These calculated values have been blurred a little, so none is exact.

At the approximate r²SCAN level, the relative energy E_rel at the aluminum site in the 1st atomic plane of Al0.5Ga0.5As (main interface site taken as zero) for Ge_Al or Ge_Ga at the Al0.5Ga0.5As/GaAs(001) interface (at a coverage of 1.56 × 10¹⁴ atoms cm⁻²) is -0.01 eV.
The value we adopt for the approximate HSE06 pair binding energy (positive if bound) for EF at the VBM of a S_{C}-As_{C} pair in diamond (C) (remark: As_C–S_C(+3) may not be converged) is about -3.33 eV.
The approximate HSE06 data give the pair binding energy (positive if bound) for neutral defects for Sb on Si's site next to interstitial F in diamond cubic Si (Fd-3m) as about 1.4 eV.
For the (+2/+1) level relative to the valence band maximum for an O_{i}-Hf_{La} pair in hexagonal La2O3 (P-3m1, #164), the approximate PBE0 value is 0.84 eV.
Going by approximate HSE06, the barrier to long-range migration in three dimensions for interstitial copper diffusion in ordered zinc-blende Si0.5Ge0.5 (F-43m, #216, net charge 0, unpaired electrons: 1) (remark: At the lowest form or the saddle a carrier is only weakly bound, and spreads over much of the supercell; The lowest form's or the saddle's largest moves, in the smaller cell and then in HSE06, add up to over 0.8 Å, so HSE06's value is less sure) should be about 0.55 eV.
For a H_{i}-N_{O} pair in cubic Sc2O3 (Ia-3, #206), the approximate HSE06 pair binding energy (positive if bound) for EF at midgap is about 1.6 eV.
When a GaS/ZrS3 heterobilayer is treated with approximate r2SCAN+rVV10 with HSE06 band edges, the conduction band offset of the top layer with respect to the bottom layer is 1.04 eV.
